Estimated by a model fitted to DFT

We ran estimated r2SCAN+rVV10 on Li2CeP2 (10-11) (P-3m1) covered by TiAlN2 (001) (P4/mmm) [rock salt (100)] (remark: this method failed a lab check: work of separation) and found that its work of separation is 1.23 J/m².